formula & space group & theory & B_0 [GPa] \\
\hline
tantalum vanadium germanide (Ta4VGe3) & I4/mcm, no. 140 & ML-r²SCAN & 205 \\
U2Ti21AlGa21Ni14 & F-43m & ML-r²SCAN & 138 \\